ML-HSE06 + spin-orbit coupling predicts that the CdS–Al0.5625Ga0.4375As0.125Sb0.875 heterointerface, (110) orientation, at the in-plane lattice constant of InAs has a predicted band gap Eg of the first layer of 1.72 eV.
ML-HSE06 + spin-orbit coupling gives the Al0.6875Ga0.3125P0.8125Sb0.1875–MgS heterointerface, (001) orientation, at the in-plane lattice constant of Hg0.25Zn0.75Se a predicted band gap Eg of the first layer of 1.51 eV.
ML-HSE06 + spin-orbit coupling gives In0.125Al0.875As0.0625P0.9375/Al0.125Ga0.875As on In0.625Ga0.375P(001) a predicted band gap Eg of the first layer of 1.83 eV.
ML-HSE06 + spin-orbit coupling predicts that the In0.125Al0.125Ga0.75Sb–In0.375Al0.625As0.5625Sb0.4375 heterointerface, (110) orientation, at the in-plane lattice constant of GaSb has a predicted band gap Eg of the first layer of 0.66 eV.
ML-HSE06 + spin-orbit coupling gives the AlxGa1−xSb (x = 0.1875)–InP heterointerface, (001) orientation, at the in-plane lattice constant of GaSb a predicted band gap Eg of the first layer of 0.80 eV.
ML-HSE06 + spin-orbit coupling predicts that the In0.5625Al0.1875Ga0.25P–In0.0625Ga0.9375As0.5P0.5 heterointerface, (110) orientation, at the in-plane lattice constant of GaAs has a predicted band gap Eg of the first layer of 2.10 eV.
ML-HSE06 + spin-orbit coupling gives the Ge1−xSnx (x = 0.09375)–GaSb heterointerface, (001) orientation, at the in-plane lattice constant of GaSb a predicted band gap Eg of the first layer of 0.076 eV.
ML-HSE06 + spin-orbit coupling predicts that the CdSe–In0.1875Al0.8125As0.6875Sb0.3125 heterointerface, (001) orientation, at the in-plane lattice constant of InAs has a predicted band gap Eg of the first layer of 1.32 eV.
ML-HSE06 + spin-orbit coupling predicts that the InAs–CdS1−xSex (x = 0.5625) heterointerface, (110) orientation, at the in-plane lattice constant of GaAs has a predicted band gap Eg of the first layer of 0.340 eV.
ML-HSE06 + spin-orbit coupling gives the InxGa1−xAs (x = 0.5625)–InxGa1−xP (x = 0.6875) heterointerface, (001) orientation, at the in-plane lattice constant of In0.125Ga0.875As a predicted band gap Eg of the first layer of 0.67 eV.
ML-HSE06 + spin-orbit coupling gives the AlAs–In0.4375Al0.1875Ga0.375As heterointerface, (001) orientation, at the in-plane lattice constant of AlAs0.4375Sb0.5625 a predicted band gap Eg of the first layer of 1.52 eV.
ML-HSE06 + spin-orbit coupling predicts that the MgSe–InP heterointerface, (001) orientation, at the in-plane lattice constant of Zn0.25Cd0.75Se has a predicted band gap Eg of the first layer of 3.45 eV.